Surrogate-model predictions

The nearest-neighbour pair of C at a site normally held by Al and one C atom in an interstitial position in alpha-Al2O3 was studied in estimated HSE06, where its fixed-charge binding energy (q = +1) equals 4.03 eV.
Within surrogate HSE06, the N_O-Be_i pair in monoclinic HfO2 (P21/c) (remark: shallow levels aren't counted) is found to have a thermodynamic +4/+1 level above the valence band of 1.02 eV.